Estimated by a model fitted to DFT

[ML-estimated r2SCAN+rVV10] cubic SiC2N4 (110) grown on orthorhombic Ca3GeO (121): work per unit area to separate the interface into two free surfaces = 1.31 J/m^2